Surrogate-model predictions (not simulated directly).

Formula  Space group  Method  High-frequency dielectric constant
AgYSe2 (silver yttrium selenide)  No. 19  ML-DFT-HSE06  7.12